Compound, Symmetry, Theory, Remark, Result
Bi₃Nb₃As₈O₁₂, #11, ML-r2SCAN+rVV10, -, estimated band-gap energy 0.03 eV
I4/mmm Pa (101) on an Ia3̄ Lu₂O₃ (110) substrate, -, ML-r2SCAN+rVV10 with HSE06 band edges, this method failed a lab check, n-type barrier height 1.06 eV